Estimates for ideal, clean interfaces

{"formula": "hexagonal La(0001) with a cubic LuS(100) overlayer", "xc": "estimated r²SCAN+rVV10", "work of separation [J/m²]": 1.59}